Neural-network predictions for known or invented materials (not first-principles results)

ML-r2SCAN run on Al₆F₁₉ (space group P1, No. 1) finished: estimated VBM–CBM gap = 5.0 eV
ML-r²SCAN+U run on LaNiInRuO6 (space group Pc) finished: estimated VBM–CBM gap = 0.5 eV
ML-r²SCAN+rVV10 run on CoFeSb (space group F4̄3m, No. 216) finished: estimated VBM–CBM gap = 0.0 eV
ML-r2SCAN run on TaMnRuHf (space group F-43m) finished: estimated VBM–CBM gap = 0.0 eV